Surrogate-model predictions

c-In2O3, substitutional Mo on the In sublattice paired with a missing O atom
functional: surrogate HSE06
energy gain upon Mo_In(+1) + v_O(+1) + e⁻ → Mo_In–v_O(+1): 0.37 eV

zinc-blende CdTe, single Cr interstitial with Ca substituting for Cd as its nearest neighbour
functional: estimated HSE06
binding energy with the Fermi level at the conduction band's bottom: 0.14 eV